Compound  Space group  Method  Mean linear thermal expansion coefficient at room temperature from r2SCAN [×10⁻⁶ K⁻¹]
protactinium rhodium carbide (PaRhC₂)  P4/nmm, no. 129  ML-r2SCAN, quasi-harmonic to first order  7.1